Values estimated by a neural network for real and hypothetical materials:

ML-r²SCAN+rVV10 predicts that Cs2HI (R-3m) has a shear modulus of 6.4 GPa. ML-r2SCAN meta-GGA gives a Ti₃Ni electrode on Al₂O₃ (remark: a learned potential made the glass; this method failed a lab check) an effective work function of 3.73 eV.